Machine-learning estimates, not calculations

R3̄m LiPb(101̄1)/R3̄c GaF₃(101̄4) junction
functional: surrogate r2SCAN+rVV10
remark: this method failed a lab check: work of separation
work of separation W_sep: 1.9 J m-2

I41/amd Sn(110) on I41/amd ScVO4(100)
functional: surrogate r2SCAN+rVV10
remark: this method failed a lab check: work of separation
work of separation W_sep: 0.5 J m-2

P6/mmm ScB2(11-20) on P-3m1 Tm2O2S(01-11)
functional: surrogate r2SCAN+rVV10
remark: this method failed a lab check: work of separation
work of separation W_sep: 2 J m-2

P6̄m2 WC(112̄0)/Pm3̄m YPd₃(100) junction
functional: surrogate r2SCAN+rVV10
work of separation W_sep: 3.7 J m-2

Pm3̄m ScRh₃(110)/F4̄3m BN(110) junction
functional: surrogate r2SCAN+rVV10
remark: this method failed a lab check: work of separation
work of separation W_sep: 2 J m-2

P6₃mc PbI₂(0001)/Pm3̄m BaSnO₃(110) junction
functional: surrogate r2SCAN+rVV10
work of separation W_sep: 0.4 J m-2

I4/m Nb₅Se₄(110)/P6₃/mmc Ru(101̄0) junction
functional: surrogate r2SCAN+rVV10
work of separation W_sep: 2.8 J m-2

P6₃/mmc Hf₃Al₃C₅(0001)/Pm3̄m ThRh₃(100) junction
functional: surrogate r2SCAN+rVV10
work of separation W_sep: 4.8 J m-2

Pm3̄m RuAl(100)/R3̄m RbSmO₂(101̄4) junction
functional: surrogate r2SCAN+rVV10
remark: this method failed a lab check: work of separation
work of separation W_sep: 1.6 J m-2

P2₁3 PdGa(100)/P6₃/mmc Ti(0001) junction
functional: surrogate r2SCAN+rVV10
work of separation W_sep: 3.6 J m-2

Cmcm Fe₃Al₂Si₄(010)/Fd3̄m Bi₂Ru₂O₇(110) junction
functional: surrogate r2SCAN+rVV10
work of separation W_sep: 3.9 J m-2

Pm3̄m Na₃OCl(100)/P6₃cm GdInO₃(101̄0) junction
functional: surrogate r2SCAN+rVV10
work of separation W_sep: 2.1 J m-2

Pnma PdGe(111)/P3̄m1 ZrS₂(0001) junction
functional: surrogate r2SCAN+rVV10
remark: this method failed a lab check: work of separation
work of separation W_sep: 0.9 J m-2

C2/m Sr2Ru3O10(10-1) on P-4m2 AlGaAs2(001) [zincblende (100)]
functional: surrogate r2SCAN+rVV10
remark: this method failed a lab check: work of separation
work of separation W_sep: 1.9 J m-2

La(111)/LiGaO₂(100) interface
functional: surrogate r2SCAN+rVV10
remark: this method failed a lab check: a work of adhesion's change between two substrates
work of separation W_sep: 2.4 J m-2

P4/mmm NbIr(110)/Pnma Ir₂Si(100) junction
functional: surrogate r2SCAN+rVV10
work of separation W_sep: 5.7 J m-2

Pm-3m TbMg(100) on P63/mmc Tb(10-10)
functional: surrogate r2SCAN+rVV10
work of separation W_sep: 2.2 J m-2

Pm3̄m Ca₃PN(100)/F4̄3m InSb(100) junction
functional: surrogate r2SCAN+rVV10
work of separation W_sep: 1.2 J m-2

Cmcm YGe(010)/C2 BaTi₂O₅(001) junction
functional: surrogate r2SCAN+rVV10
remark: this method failed a lab check: work of separation
work of separation W_sep: 0.9 J m-2

I4̄2d CuPN₂(100)/R3̄c NaNO₃(0001) junction
functional: surrogate r2SCAN+rVV10
work of separation W_sep: 0.5 J m-2

Be(0001)/MoN(101̄0) interface
functional: surrogate r2SCAN+rVV10
remark: this method has passed no lab check, and failed one on pairs that react
work of separation W_sep: 2.7 J m-2

Pd(001) on Pt-ended PtCoO2(0001) (delafossite structure)
functional: surrogate r2SCAN+rVV10
remark: this method has passed no lab check, and failed one on pairs that react
work of separation W_sep: 4.8 J m-2

Au(001) on PbF2(110) (fluorite structure)
functional: surrogate r2SCAN+rVV10
remark: this method failed a lab check: a work of adhesion's change between two substrates
work of separation W_sep: 0.6 J m-2

I4/mmm TiAl3(112) on Cmcm YGe(001)
functional: surrogate r2SCAN+rVV10
work of separation W_sep: 1.9 J m-2